# Approximate values from a learned model for known or invented materials (not calculations)

PdCdF$_{6}$ in R$\bar{3}$, no. 148; ML-DFT-r2SCAN; high-frequency relative permittivity: 3.12
Ac$_{3}$Ca$_{2}$Sb$_{3}$O$_{14}$ in R$\bar{3}$m, no. 166; ML-DFT-HSE06; high-frequency relative permittivity: 3.70
TaPaRb$_{2}$O$_{6}$ in P4mm, no. 99; ML-DFT-r2SCAN; ε$_{∞}$ (r2SCAN): 4.05
V$_{2}$SrF$_{12}$ in C2, no. 5; ML-DFT-HSE06; high-frequency relative permittivity: 2.26
BeGaSiP3 in P222; ML-DFT-r2SCAN; ε$_{∞}$ (r2SCAN): 9.1
CaO$_{2}$ (calcium dioxide) in I4/m, no. 87; ML-r2SCAN+U and HSE06; high-frequency relative permittivity: 2.93
BeCN2 in I4122; ML-DFT-HSE06; high-frequency relative permittivity: 3.52
Si$_{5}$O$_{25}$V$_{6}$ in R$\bar{3}$, no. 148; ML-DFT-r2SCAN; high-frequency relative permittivity: 3.77